{"formula": "NbTlV2O8", "sg": "C2/m", "xc": "ML-r2SCAN+U", "m_e* [mₑ]": 1.49}